compound & symmetry & system & method & remark & result \\
\hline
layered perovskite Ca3O7Ti2 & - & - & ML-r²SCAN & - & κL (avg., isotopically pure, 300 K, r2SCAN-BTE) 3.5 W m⁻¹ K⁻¹ \\
Al7BiS6Te9Zn3 & P-1 & - & ML-r2SCAN and r2SCAN+rVV10 & - & ε∞ 6.65 \\
film of ζ-Fe2N-type W2C(010) on tetragonal Ti5Si4(100), lattice match 2 & - & - & ML-r2SCAN+rVV10 & this method failed a lab check & interfacial work of separation 4.74 J m-2 \\
TlCoGa & P63/mmc & (11-20) surface & ML-r²SCAN & - & electron work function 4.17 eV \\